These calculated values have been blurred a little, so none is exact.

We report the approximate HSE06+SOC conduction-band edge of AlAs above that of Al0.75Ga0.25As0.8125P0.1875 for an Al0.75Ga0.25As0.8125P0.1875/AlAs heterostructure, strained to GaAs (001) as -0.01 eV.
The approximate HSE06+SOC functional places the conduction-band edge of Si0.875Ge0.125 above that of Si for a Si/Si0.875Ge0.125 heterostructure, strained to Ge (001) at 0.0 eV.
We consider a β-Al0.75In0.25GaO3/β-Al1.5In0.25Ga0.25O3 heterostructure, strained to β-Ga2O3 (−201), for which the approximate dielectric-dependent hybrid+SOC conduction-band edge of β-Al1.5In0.25Ga0.25O3 above that of β-Al0.75In0.25GaO3 is about 0.60 eV.
Property: conduction-band edge of β-Al0.25Ga1.75O3 above that of β-Al1.25In0.5Ga0.25O3; system: a β-Al1.25In0.5Ga0.25O3/β-Al0.25Ga1.75O3 heterostructure, strained to β-Al1.25In0.5Ga0.25O3 (001); approximate dielectric-dependent hybrid+SOC value: about -0.15 eV.
Based on approximate HSE06+SOC, the conduction-band edge of GaN above that of Al0.125Ga0.875N for an Al0.125Ga0.875N/GaN heterostructure, strained to ZnO (0001) is estimated at about 0.19 eV.
